A fitted model's guesses for materials that may not exist:

We ran ML-r²SCAN+rVV10 on Ba5As3 (P63/mcm) and found that its F_vib(1000 K) is -567 meV per atom.
We ran ML-r²SCAN on CuY4S7 (Cm, No. 8) and found that its F_vib(1000 K) is -368 meV per atom.